Properties predicted by machine learning for materials that may not exist.

According to ML-r2SCAN, amorphous La46Ti38Si16 oxide (remark: a learned potential made the glass) has a formation energy of -3.35 eV/atom.